The following values are all machine-learning estimates of the named functional's results, rather than calculations or measurements. Some random noise has been added.

Property: pair binding strength (energy by which the neutral pair lies below its separate neutral constituents); system: the nearest-neighbour pair of an added Mn atom on top of the layer and the Ti adatom in monolayer WSe2; estimated HSE06 value: 3.2 eV.
For Be at a site normally held by Sn as a nearest neighbour of a vacancy on the Sn sublattice in SnO (remark: all defects neutral), the estimated HSE06 pair binding energy is 0.6 eV.
Question: For substitutional Bi on the As site paired with an interstitial Hf atom at nearest-neighbour distance in In0.5Ga0.5As, with In and Ga in alternate (001) planes (the real alloy is mostly random), what is the association energy (energy released on pairing, with all species neutral) in estimated HSE06? Answer: 0.3 eV.
With the estimated HSE06 functional, the binding energy (cost of moving the two defects far apart, all species neutral) for the Au interstitial immediately neighbouring one Ba atom in place of a host Hf atom in monoclinic HfO2 works out to 2.05 eV.
The binding energy (separated minus paired, all defects neutral) for GaAs (F-43m) containing a single Al interstitial and a single Mn interstitial as nearest neighbours, according to estimated HSE06, is 1.31 eV.
Based on estimated HSE06, the defect-pair binding energy (all species neutral, positive for attraction) for a defect pair in α-quartz SiO2 with the Cu interstitial next to Ge on the Si sublattice is estimated at 1.05 eV.
In this work, the neutral-pair binding energy for substitutional Re on the Si site and Fe at a site normally held by Si side by side in α-quartz SiO2 at the estimated HSE06 level is 2.59 eV.
Estimated pair binding energy (energy of the isolated neutral defects minus that of the neutral pair) for the nearest-neighbour configuration of one Ti atom in an interstitial position and B substituting for Zn in zinc-blende ZnTe (estimated HSE06): 1.6 eV.
This section concerns the 1NN complex of the Hf_i defect with a single W atom replacing Si in 4H-SiC, whose binding energy (drop in energy from two distant neutral defects to one neutral pair) in estimated HSE06 is 3.4 eV.
Next is one Zr atom in an interstitial position adjacent to interstitial Al in C (remark: all defects neutral), where estimated HSE06 puts the pairwise binding energy at 4.95 eV.
The short answer is that the estimated HSE06 pairwise binding energy for the 1NN complex of an extra F atom between lattice sites with substitutional P on the Al site in θ-Al2O3 (remark: all defects neutral) is about 5.21 eV.
Evaluating the binding energy (neutral pair relative to its separate neutral parts, positive if bound) for Pt at an interstitial site and the Nb interstitial in adjacent positions in the SnO2 (P42/mnm) lattice with estimated HSE06 gives 0.96 eV.
Next is Mg substituting for W with one Nb atom adsorbed on the sheet as its nearest neighbour in monolayer WSe2 (remark: all defects neutral), where estimated HSE06 puts the defect-defect binding energy at 2.43 eV.
Estimated HSE06 binding energy (separated minus paired, all defects neutral) for Re on the B sublattice immediately neighbouring the Sc_i defect in zinc-blende BAs: about 2.31 eV.
